Estimated by a model fitted to DFT

Q: What does ML-r2SCAN+rVV10 give for CuSe₂(010) on top of CdCl₂(0001) (remark: this method failed a lab check: work of separation)?
A: The work of separation is 0.2 J/m².